Estimates, from a fitted model

# ML-estimated incompressibility [GPa]
Te<sub>2</sub>Pd<sub>0.6</sub>Pt<sub>0.4</sub>: 63
Au5 Sb1 (space group R32, no. 155): 117
Ir4 Ru1: 338
Ca1 Ge1 N2: 126
HoPS<sub>4</sub> (holmium thiophosphate): 45.9
Ru1 Zr2: 136
Cs1 La1 O2 (space group R-3m, no. 166): 67
Ge5 O12 Tl4: 43.4
K<sub>0.92</sub>Na<sub>1.08</sub>MgC<sub>2</sub>O<sub>6</sub>: 57
Ce1 Co2 O4: 148
GaAs<sub>0.95</sub>N<sub>0.05</sub>: 76
TeCl<sub>2</sub> (tellurium dichloride): 14.9
RbP (rubidium monophosphide): 18.9
Ba1 F6 Te2: 32.3
Ni1 P2 Sn1 (space group Im-3, no. 204): 100
Dy2 O7 Zr2: 169